Fe on Mg's site in MgMoO4 (C2/m) was studied in ML-DD-RSH-CAM (remark: further charges may be stable), where its (0/-) level relative to the valence band maximum equals 6.45 eV.
Within ML-hybrid DFT (HSE06), the (101̄1) surface of K₃MoO₅ (P3̄m1, trigonal) (from the bulk band edges) is found to have an ionisation energy of 5.34 eV.
Within ML-DFT (r2SCAN), LiLaBe₂H₈ (P3̄, trigonal) is found to have a predicted bandgap of 3.73 eV.
Within ML-DFT (r2SCAN), the (101̄0) surface of Y₃Co₈Sn₄ (P6₃mc, hexagonal) is found to have a surface energy per unit area of 1.41 J/m^2.